Estimated by a model fitted to DFT

Compound  Functional  Remark  Result
hexagonal Ru(10-10) on a hexagonal Co(0001) substrate  ML-r2SCAN+rVV10  -  work of separation per unit area 4.85 J m-2
P-421c Pd4Se(001) on P63mc GaN(10-10)  ML-r2SCAN+rVV10  this method failed a lab check: work of separation  work of separation per unit area 2.33 J m-2
cubic NiAl(110) on a hexagonal NbSe2(0001) substrate  ML-r2SCAN+rVV10  -  work of separation per unit area 1.14 J m-2
rock-salt TbN(100) on a tetragonal Na2HgO2(001) substrate  ML-r2SCAN+rVV10  -  work of separation per unit area 1.55 J m-2
cubic MgSe(100) on an orthorhombic La2TiO5(100) substrate  ML-r2SCAN+rVV10  -  work of separation per unit area 1.38 J m-2
cubic Pd3Sn(111) on a rhombohedral InF3(01-12) substrate  ML-r2SCAN+rVV10  this method failed a lab check: work of separation  work of separation per unit area 0.71 J m-2
D88 Ti5Si3(10-11) on a hexagonal CaAgAs(10-10) substrate  ML-r2SCAN+rVV10  this method failed a lab check: work of separation  work of separation per unit area 2.57 J m-2
orthorhombic Hf3AlN(010) on a cubic Ni3Ge(111) substrate  ML-r2SCAN+rVV10  -  work of separation per unit area 4.45 J m-2
B2 ErMg(111) on a rhombohedral Bi(0001) substrate  ML-r2SCAN+rVV10  -  work of separation per unit area 2.14 J m-2
hexagonal FeSn(0001) on a cubic SrTiO3(100) substrate  ML-r2SCAN+rVV10  this method failed a lab check: work of separation  work of separation per unit area 1.49 J m-2
F-43m InP(110) on P-4m2 HgCdTe2(100) [zincblende (110)]  ML-r2SCAN+rVV10  -  work of separation per unit area 0.53 J m-2
P-3m1 Sc2C(0001) on Fd-3m ZnAl2O4(111)  ML-r2SCAN+rVV10  this method failed a lab check: work of separation  work of separation per unit area 2.92 J m-2
orthorhombic Mo2C(101) on a hexagonal TaB2(0001) substrate  ML-r2SCAN+rVV10  -  work of separation per unit area 4.82 J m-2
I41md NbP(103) on Fm-3m Au(111)  ML-r2SCAN+rVV10  -  work of separation per unit area 1.96 J m-2
hexagonal LaSeF(10-10) on an orthorhombic SrZrO3(010) substrate  ML-r2SCAN+rVV10  -  work of separation per unit area 0.96 J m-2
Fd-3m LaRu2(110) on I4/mmm Ba2ZrO4(110)  ML-r2SCAN+rVV10  this method failed a lab check: work of separation  work of separation per unit area 1.41 J m-2
Fm-3m Au(110) on P63/mmc CaIn2P2(0001)  ML-r2SCAN+rVV10  this method failed a lab check: work of separation  work of separation per unit area 2.27 J m-2
Pm-3m SrHg(110) on P4/mmm MnIr(110)  ML-r2SCAN+rVV10  -  work of separation per unit area 2.46 J m-2
Ti-terminated 211 MAX-structured Ti2AlC(0001)/CuAu(101) interface  ML-r2SCAN+rVV10  this method has passed no lab check, and failed one on pairs that react  interface separation energy 4.03 J m-2
Pb(001) on BN(110) (zinc blende structure)  ML-r2SCAN+rVV10  this method failed its lab check  interface separation energy 0.59 J m-2
R-3m NaInSe2(10-14) on Pbca ZnSb(100)  ML-r2SCAN+rVV10  -  work of separation per unit area 0.29 J m-2
hcp Tl(10-10) on a hexagonal Ti2AlC(0001) substrate  ML-r2SCAN+rVV10  -  work of separation per unit area 2.43 J m-2
hexagonal C(0001) on a hexagonal ZnO(0001)B substrate  ML-r2SCAN+rVV10  this method failed a lab check: work of separation  work of separation per unit area 0.5 J m-2
cubic YZn(100) on a cubic RbCl(100) substrate  ML-r2SCAN+rVV10  this method failed a lab check: work of separation  work of separation per unit area 0.28 J m-2